{"compound": "monoclinic Na3Li6Ag3Se4S2", "space_group": "#15", "method": "ML-r2SCAN", "high-frequency dielectric constant ε∞": 4.98}
{"compound": "orthorhombic CuSc7O12", "space_group": "#44", "method": "ML-r2SCAN", "ion-clamped dielectric constant (r²SCAN)": 5.27}
{"compound": "trigonal Ba3ZnSb2O9", "space_group": "#164", "method": "ML-HSE06", "high-frequency dielectric constant ε∞": 4.14}
{"compound": "monoclinic LiMgCd3InO6", "space_group": "#15", "method": "ML-r2SCAN", "ion-clamped dielectric constant (r²SCAN)": 4.52}
{"compound": "monoclinic C11H17NO", "space_group": "#5", "method": "ML-r2SCAN", "ion-clamped dielectric constant (r²SCAN)": 2.53}
{"compound": "triclinic Na2W2O7", "space_group": "#2", "method": "ML-HSE06", "high-frequency dielectric constant ε∞": 3.22}
{"compound": "triclinic Y18CdCo2I30", "space_group": "#1", "method": "ML-HSE06, on the structure from r2SCAN+rVV10", "high-frequency dielectric constant (HSE06)": 5.98}
{"compound": "monoclinic MgHgTeSe", "space_group": "#9", "method": "ML-r2SCAN and r2SCAN+rVV10", "high-frequency dielectric constant ε∞": 7.28}
{"compound": "Eu3BiO6", "space_group": "R-3", "method": "ML-HSE06", "high-frequency dielectric constant ε∞": 4.55}
{"compound": "rhombohedral Zr3MnO7", "space_group": "#148", "method": "ML-HSE06", "high-frequency dielectric constant ε∞": 4.34}
{"compound": "trigonal SrVTeO6", "space_group": "#163", "method": "ML-HSE06", "high-frequency dielectric constant ε∞": 3.62}
{"compound": "triclinic LaLi2ScO2Se2", "space_group": "#2", "method": "ML-r2SCAN", "high-frequency dielectric constant ε∞": 5.27}
{"compound": "BaNdGdTiO6", "space_group": "F-43m", "method": "ML-r2SCANh", "high-frequency dielectric constant ε∞": 4.69}
{"compound": "monoclinic K2CuMn2HS4", "space_group": "#12", "method": "ML-r2SCAN", "high-frequency dielectric constant ε∞": 4.62}
{"compound": "SrMgSi2", "space_group": "P41212", "method": "ML-r2SCAN", "high-frequency dielectric constant ε∞": 14.2}
{"compound": "monoclinic SnCeBS4", "space_group": "#4", "method": "ML-HSE06", "high-frequency dielectric constant ε∞": 5.90}
{"compound": "Mg3NiO4", "space_group": "Cm", "method": "ML-HSE06", "high-frequency dielectric constant ε∞": 3.11}
{"compound": "triclinic Sc2H2I3Br", "space_group": "#1", "method": "ML-r2SCAN", "ion-clamped dielectric constant (r²SCAN)": 5.25}
{"compound": "triclinic Ti6GePbO16", "space_group": "#2", "method": "ML-r2SCAN", "ion-clamped dielectric constant (r²SCAN)": 6.33}
{"compound": "orthorhombic Sr2GaTaO6", "space_group": "#71", "method": "ML-HSE06", "high-frequency dielectric constant ε∞": 3.97}
{"compound": "tetragonal Li2YInSe4", "space_group": "#121", "method": "ML-r2SCAN", "ion-clamped dielectric constant (r²SCAN)": 5.99}
{"compound": "orthorhombic Ag2TiTeO6", "space_group": "#42", "method": "ML-HSE06", "high-frequency dielectric constant ε∞": 4.41}
{"compound": "monoclinic PaV3Sb4O20", "space_group": "#15", "method": "ML-HSE06", "high-frequency dielectric constant ε∞": 3.55}
{"compound": "orthorhombic Ca4GeSe5", "space_group": "#57", "method": "ML-HSE06", "high-frequency dielectric constant ε∞": 6.34}
{"compound": "rhombohedral CsScTi2O6", "space_group": "#148", "method": "ML-PBE0", "high-frequency dielectric constant ε∞": 3.35}
{"compound": "tetragonal LuBi2O4Br", "space_group": "#123", "method": "ML-r2SCAN", "high-frequency dielectric constant ε∞": 5.37}
{"compound": "triclinic BaCrHfO6", "space_group": "#2", "method": "ML-HSE06", "high-frequency dielectric constant ε∞": 3.63}
{"compound": "Sn2Sb2Se5", "space_group": "Pnma", "method": "ML-HSE06", "high-frequency dielectric constant ε∞": 16.7}
{"compound": "monoclinic Li2Mg2CdSiS6", "space_group": "#4", "method": "ML-r2SCAN", "ion-clamped dielectric constant (r²SCAN)": 4.13}
{"compound": "triclinic Sc4Ge3O12", "space_group": "#2", "method": "ML-r2SCAN", "high-frequency dielectric constant ε∞": 4.27}
{"compound": "monoclinic Be2Ge6Te10Se3S2", "space_group": "#7", "method": "ML-r2SCAN and r2SCAN+rVV10", "high-frequency dielectric constant ε∞": 10.2}
{"compound": "rhombohedral ZnB3P3Se", "space_group": "#160", "method": "ML-r2SCAN", "ion-clamped dielectric constant (r²SCAN)": 9.0}